Machine-learning estimates, not calculations

When He migration by the interstitial mechanism in ZnTe (space group F-43m) (zinc-blende, charge 0) is calculated with estimated r²SCAN, the migration barrier is 0.66 eV.
We ran surrogate r²SCAN on interstitial lanthanum diffusion in rutile germanium(IV) oxide (space group P4_2/mnm, #136) (q=+3) and found that its migration barrier is 2.26 eV.
When diffusion of gold-site magnesium via gold vacancies in fcc gold (space group Fm-3m, #225) is calculated with estimated r²SCAN, the migration barrier is 0.62 eV.
We ran ML-predicted r²SCAN on Mo migration by the interstitial mechanism in Sc2O3 (space group Ia-3) (bixbyite, charge +1) and found that its migration barrier is 2 eV.